# Predictions of a model fitted to DFT for possibly hypothetical materials

CuMgScSe3 [P21/m], Cu interstitial (Cu_i), growth conditions most conducive to defect formation by ML-r2SCAN+rVV10 with HSE06 band edges (remark: further charges may be stable) => formation energy for EF in the middle of the band gap 0.81 eV